Neural-network predictions for possibly hypothetical materials (not simulated directly).

[ML-r²SCAN] La2(CN2)3(1 1 0) slab [C2/c]: E − E_VBM of occupied surface states = 0.257 eV
[ML-r²SCAN] Pr2W3O12(1 0 0) slab [C2/c]: E − E_VBM of occupied surface states = 0.287 eV
[ML-r²SCAN] LiGa5Ti2O12(1 0 0) slab [Pmmn]: E − E_VBM of occupied surface states = 0.461 eV
[ML-r²SCAN] Zn2FeGaO5(10-10) slab [P6_3/mmc]: E − E_VBM of occupied surface states = 0.248 eV